Crystal	Method	Remark	Hole barrier from AlAs0.0625Sb0.9375 into Al0.75Ga0.25As0.0625Sb0.9375 [eV]
junction between AlSb0.9375As0.0625 and Al0.75Ga0.25As0.0625Sb0.9375 on a (001) GaSb substrate	ML-HSE06 with spin–orbit coupling	this method failed a lab check	-0.12